Learned estimates of DFT results for known or invented materials.

| compound | space group | method | wavenumber of the most intense infrared band [cm-1] |
|---|---|---|---|
| triclinic Ca2 Co3 O8 | P-1 | ML-r2SCAN+U and HSE06 | 539 |